Estimated by a model fitted to DFT

estimated HSE06 run on α-quartz SiO2, Mg_Si-O_i pair (remark: shallow levels aren't counted) finished: position of the +2/+1 level above the VBM = 0.98 eV
ML-predicted HSE06 run on CaF2 in Fm-3m, O occupying one F site directly beside N at an interstitial site (remark: shallow levels aren't counted) finished: ε(+3/+2) referenced to the valence band edge = 0.99 eV
estimated HSE06 run on 4H-SiC in P63mc, S replacing a C atom beside Cl on the Si site finished: binding energy (positive if they attract) (between neutral defects) = 3.35 eV
surrogate HSE06 run on wurtzite GaN, Ta at a site normally held by Ga next to substitutional Al on the Ga site finished: charge-neutral pair binding energy = 0.03 eV
ML-estimated r2SCAN run on SnO2, +2 state of Ta in interstitial configuration, rutile finished: migration energy = 1.46 eV
ML-estimated HSE06 run on BeO, Sb(i)^+3, wurtzite finished: migration barrier = 2.77 eV
ML-predicted HSE06 run on wurtzite AlN, C on Al's site next to Ti on Al's site (remark: shallow levels aren't counted) finished: energy of the +1/0 transition above the valence band top = 3.45 eV
ML-predicted HSE06 run on monoclinic ZrO2, Ba on Zr's site next to C on O's site (remark: shallow levels aren't counted) finished: transition level above valence band (-1/-2) = 3.43 eV